This document contains no calculations or measurements, only machine-learned estimates of what each named method would give. Some random noise has been added.

According to ML-predicted r2SCAN+rVV10, the relaxed interfacial work of separation for Ag(111)/YF₃(001) with an amount of chlorine equivalent to 0.17 ML between film and substrate (remark: this method failed a lab check: a work of adhesion's change between two substrates) equals about 0.35 J/m^2.
Based on ML-predicted HSE06 hybrid DFT, the binding energy (positive if they attract) (between neutral defects) for the Ba-C pair (Ba_Si–C_i) in Si is estimated at 1.7 eV.
For O-site As paired with a vanadium interstitial in alpha-quartz SiO2 (P3221), we find the ML-predicted HSE06 hybrid DFT pairing energy for neutral pair from neutral constituents (positive if bound) to be 4.6 eV.
Within the ML-predicted r2SCAN meta-GGA approximation, the relaxed work of adhesion for Ru(0001) on SnO₂(110) with a sheet density of 7.8e14 hydrogen atoms per cm² where the two meet (remark: not checked against measurements) takes the value 1.1 J/m^2.
In the case of a S interstitial next to Br substituting for Si in zinc-blende Si₀.₅Ge₀.₅ (F4̄3m, long-range-ordered alloy), the binding energy (positive if they attract) (between neutral defects) from ML-predicted HSE06 hybrid DFT is about 2.0 eV.
Within ML-predicted r2SCAN meta-GGA, the segregation energy (best interface site versus semiconductor bulk, negative values favour pile-up) for one sulfur atom in an interstitial position in the interfacial region of ScPd₃/Si(100) (remark: an idealized interface) comes to about -2.0 eV.
Here the Eb for neutral defects (positive = bound) for the (Au_Sn + Ni_Sn) complex in rutile tin(IV) oxide (P4_2/mnm) is given by ML-predicted HSE06 hybrid DFT as 0.5 eV.
For Cu(111) deposited over 4.5 atoms of fluorine per square nanometre on Si-terminated W₅Si₃(110) (remark: this method has passed no lab check, and failed one on pairs that react), the ML-predicted r2SCAN+rVV10 relaxed interfacial work of separation is 1.5 J/m^2.
For the interface segregation energy (referenced to the dopant inside the semiconductor, negative if the best interface site attracts it) of the Sc/Ge(100) heterointerface hosting the Ni_i defect (remark: an idealized interface), ML-predicted r2SCAN meta-GGA yields -1.2 eV.
Modelling Mo on Sn's site next to interstitial Li in alpha-SnO (P4/nmm) with ML-predicted HSE06 hybrid DFT, one finds that the binding energy (positive if they attract) (between neutral defects) is 0.7 eV.
For Cd on Sc's site next to P on O's site in cubic Sc2O3 (Ia-3), ML-predicted HSE06 hybrid DFT gives the complex binding energy (isolated defects minus complex) for neutral defects as about 1.5 eV.
For the NiGe/Ge(111) interface with zinc on a host lattice site (remark: an idealized interface), we find the ML-predicted r2SCAN meta-GGA energy of segregation (dopant at the optimal interface site minus dopant in the semiconductor) to be -0.7 eV.
Density functional theory with ML-predicted r2SCAN meta-GGA puts the best-site segregation energy (interface minus semiconductor interior) for a single chromium interstitial at the a-Al₀.₆Ti₀.₄O₁.₇/Si(100) interface (remark: an idealized interface; a learned potential made the glass) at about 0.0 eV.
The ML-predicted HSE06 hybrid DFT functional places the full dissociation energy (cost of separating the cluster into a vacancy and individual dopants, all neutral) for the vacancy-dopant cluster SnTe3V in diamond cubic Si (Fd-3m) at about 8.5 eV.
Our ML-predicted r2SCAN meta-GGA estimate of the interfacial dopant segregation energy for an extra sulfur atom between lattice sites at the interface of Mg (hcp) on Si(111) (remark: an idealized interface) is -4.90 eV.
The ML-predicted r2SCAN meta-GGA solute segregation energy (energy with the dopant at its preferred interface site less that with it in the semiconductor) for a single gallium atom replacing Ge at the interface of YNi on Ge(110) (remark: an idealized interface) is -0.48 eV.
ML-predicted HSE06 hybrid DFT predicts the trap binding energy (last interstitial only, all species neutral, positive if trapped) for tantalum at an interstitial site bound to the BiV cluster in diamond-cubic Ge (#227) to be 2.86 eV.
Checked the ML-predicted HSE06 hybrid DFT interstitial-to-cluster binding energy for interstitial lithium trapped by a vacancy with two Sn on neighbouring lattice sites in diamond cubic Si (Fd-3m) (remark: all defects neutral) and got 1.4 eV.
